Surrogate-model predictions for known or invented materials:

- Al0.57Mg0.2Ti0.15Si0.08O1.515 glass: ML-r2SCAN (remark: a learned potential made the glass) ΔE_form -3.07 eV per atom
- Si0.53Al0.33Y0.14O1.765 glass: ML-r2SCAN (remark: a learned potential made the glass) ΔE_form -3.10 eV per atom
- amorphous As88Al12 oxide: ML-r2SCAN (remark: a learned potential made the glass) ΔE_form -1.95 eV per atom
- amorphous As44Sr35Al15Ti6 oxide: ML-r2SCAN (remark: a learned potential made the glass) ΔE_form -2.68 eV per atom
- amorphous Si69Y31 oxynitride with 37% N: ML-r2SCAN (remark: a learned potential made the glass) ΔE_form -2.44 eV per atom
- amorphous Si57Ti43 oxide: ML-r2SCAN (remark: a learned potential made the glass) ΔE_form -2.94 eV per atom
- As–Te glass (20 at.% As and 80 at.% Te): ML-r2SCAN+D3 (remark: a learned potential made the glass) ΔE_form 0.12 eV per atom
- Ga0.54Al0.46O1.5 glass: ML-r2SCAN (remark: a learned potential made the glass) ΔE_form -2.64 eV per atom
- SiMgOxNy glass (Si:Mg = 66:34, O:N = 64:36): ML-r2SCAN (remark: a learned potential made the glass) ΔE_form -2.20 eV per atom
- amorphous Si59Y28Mg13 oxynitride with 33% N: ML-r2SCAN (remark: a learned potential made the glass) ΔE_form -2.52 eV per atom
- Ga0.15Si0.02As0.26Se0.57 glass: ML-r2SCAN+D3 (remark: a learned potential made the glass) ΔE_form -0.23 eV per atom
- Ge0.23Si0.09S0.68 glass: ML-r2SCAN+D3 (remark: a learned potential made the glass) ΔE_form -0.35 eV per atom
- Ga0.13Si0.36Te0.33Se0.18 glass: ML-r2SCAN+D3 (remark: a learned potential made the glass) ΔE_form -0.16 eV per atom
- AlSiOxNy glass (Al:Si = 66:34, O:N = 88:12): ML-r2SCAN (remark: a learned potential made the glass) ΔE_form -2.79 eV per atom
- SiTaOxNy glass (Si:Ta = 84:16, O:N = 81:19): ML-r2SCAN (remark: a learned potential made the glass) ΔE_form -2.47 eV per atom
- Si0.71La0.19Al0.1O1.855 glass: ML-r2SCAN (remark: a learned potential made the glass) ΔE_form -3.09 eV per atom
- amorphous Sb67Ti33 oxynitride with 19% N: ML-r2SCAN (remark: a learned potential made the glass) ΔE_form -1.81 eV per atom
- Al0.6Sc0.21Y0.19O1.5 glass: ML-r2SCAN (remark: a learned potential made the glass) ΔE_form -3.36 eV per atom
- amorphous As25Sb23Si52: ML-r2SCAN+D3 (remark: a learned potential made the glass) ΔE_form -0.12 eV per atom
- SiAlTaOxNy glass (Si:Al:Ta = 59:22:19, O:N = 85:15): ML-r2SCAN (remark: a learned potential made the glass) ΔE_form -2.61 eV per atom
- Si0.15Se0.85 glass: ML-r2SCAN+D3 (remark: a learned potential made the glass) ΔE_form -0.12 eV per atom
- Al0.55Mg0.23Sc0.22O1.385 glass: ML-r2SCAN (remark: a learned potential made the glass) ΔE_form -3.19 eV per atom
- Ge0.24Sb0.76 glass: ML-r2SCAN+D3 (remark: a learned potential made the glass) ΔE_form 0.00 eV per atom
- TaSiOxNy glass (Ta:Si = 56:44, O:N = 90:10): ML-r2SCAN (remark: a learned potential made the glass) ΔE_form -2.71 eV per atom
- amorphous Si57Y43 oxide: ML-r2SCAN (remark: a learned potential made the glass) ΔE_form -3.30 eV per atom
- AlSiYOxNy glass (Al:Si:Y = 62:26:12, O:N = 93:7): ML-r2SCAN (remark: a learned potential made the glass) ΔE_form -3.00 eV per atom
- As0.22Sb0.31Se0.47 glass: ML-r2SCAN+D3 (remark: a learned potential made the glass) ΔE_form -0.08 eV per atom
- amorphous Ge28Si5Se67: ML-r2SCAN+D3 (remark: a learned potential made the glass) ΔE_form -0.20 eV per atom
- Si0.87Mg0.13O1.87 glass: ML-r2SCAN (remark: a learned potential made the glass) ΔE_form -2.91 eV per atom
- SiYTiAlOxNy glass (Si:Y:Ti:Al = 59:22:10:9, O:N = 64:36): ML-r2SCAN (remark: a learned potential made the glass) ΔE_form -2.43 eV per atom
- amorphous Si72Al23Ti5 oxide: ML-r2SCAN (remark: a learned potential made the glass) ΔE_form -2.95 eV per atom